A fitted model's guesses for possibly hypothetical materials (not first-principles results):

With ML-r2SCAN+rVV10, we obtain for monoclinic C<sub>11</sub>H<sub>13</sub>AuNO<sub>6</sub> (P2<sub>1</sub>, monoclinic) a shear modulus G of 7.0 GPa.

With ML-HSE06 + SOC, we obtain for a mercury telluride/In<sub>0.0625</sub>Al<sub>0.0625</sub>Ga<sub>0.875</sub>As heterostructure grown on Si<sub>0.9375</sub>Sn<sub>0.0625</sub>(001) (remark: this method failed a lab check) a valence band step from the second layer to the first layer of 0.93 eV.

With ML-DFT-r2SCAN, we obtain for Zn2GaNbO6 (R3) (temperature: 300) an isotope-pure κ<sub>ph</sub> at room temperature, averaged over directions (BTE, r2SCAN) of 3.3 W/mK.

With ML-r2SCAN with hybrid band edges, we obtain for the gallium nitride/a-Dy<sub>0.9</sub>Al<sub>0.1</sub>O<sub>1.09</sub>N<sub>0.27</sub> interface (remark: a learned potential made the glass; this method failed a lab check; 4f levels left out) a conduction-edge offset (barrier for electrons) of 1.14 eV.

Calculations on amorphous Te65In16Al11Ta8 oxide with ML-DFT-r2SCAN (remark: a learned potential made the glass) yield a total dielectric constant (electronic + ionic) of 17.7.

With ML-r2SCAN+rVV10, we obtain for single-layer tungsten disulfide in contact with cobalt disilicide (110) an energy per unit area to separate the interface into unrelaxed slabs of 0.45 J/m^2.

Calculations on monoclinic Li<sub>5</sub>Pb<sub>2</sub>GaBr<sub>16</sub> (Cm, monoclinic) with ML-HSEsol yield a formation enthalpy of -1.04 eV/atom.

With ML-DFT-r2SCAN, we obtain for monoclinic SnIrF<sub>6</sub> (C2/m, monoclinic) an effective mass (holes) of 5.4 m_0.